Learned estimates of DFT results for real and hypothetical materials (not simulated directly)

We ran ML-r2SCAN with HSE06 band edges on S-site Ir in HfS₂ (hafnium disulfide) in Fd-3m, no. 227 (in the growth that favours it most) (remark: further charges may be stable) and found that its ΔE_f(q = +2) with the Fermi energy at the VBM is 0.8 eV.